{"compound": "Y2Ir3V5", "space_group": "Ibam", "method": "ML-r2SCAN meta-GGA", "bulk modulus [GPa]": 167}
{"compound": "ThHfTe6", "space_group": "Pm", "method": "ML-r2SCAN+D4", "bulk modulus [GPa]": 25}